Machine-learning estimates, not calculations

{"formula": "film of NaScO₂(101̄4) on InSb(110)", "xc": "estimated r2SCAN+rVV10", "ideal work of separation [J m-2]": 0.42}
{"formula": "film of Sn(100) on TiN(100)", "xc": "estimated r2SCAN+rVV10", "ideal work of separation [J m-2]": 0.98}
{"formula": "I4/mcm Pt3Ge(112) on Pm-3m TbMg(100)", "xc": "estimated r2SCAN+rVV10", "ideal work of separation [J m-2]": 4.11}
{"formula": "film of Hf₅Al₃N(101̄0) on Mo₃Ge(110)", "xc": "estimated r2SCAN+rVV10", "ideal work of separation [J m-2]": 4.34}
{"formula": "Pnma Ca2GeO4(100) on P63mc BeO(10-10)", "xc": "estimated r2SCAN+rVV10", "ideal work of separation [J m-2]": 0.83}
{"formula": "film of PdSi(111) on Y₂C(0001)", "xc": "estimated r2SCAN+rVV10", "ideal work of separation [J m-2]": 3.04}
{"formula": "Im-3m Ta(110) on P42/mnm CoF2(100)", "xc": "estimated r2SCAN+rVV10", "remark": "this method failed a lab check: work of separation", "ideal work of separation [J m-2]": 2.75}
{"formula": "film of Ag(100) on TaNi₂(001)", "xc": "estimated r2SCAN+rVV10", "ideal work of separation [J m-2]": 2.94}
{"formula": "Fm-3m Cs2ZrCl6(111) on R-3m TlBiS2(0001)", "xc": "estimated r2SCAN+rVV10", "ideal work of separation [J m-2]": 0.19}
{"formula": "film of Nb₃Si(100) on MgSc₂S₄(100)", "xc": "estimated r2SCAN+rVV10", "remark": "this method failed a lab check: work of separation", "ideal work of separation [J m-2]": 1.96}
{"formula": "film of Bi₂Se₃(0001) on Sr₃SiO₅(101)", "xc": "estimated r2SCAN+rVV10", "ideal work of separation [J m-2]": 0.58}
{"formula": "F-43m BeTe(100) on C2/c Ba2ZnO3(001)", "xc": "estimated r2SCAN+rVV10", "ideal work of separation [J m-2]": 1.5}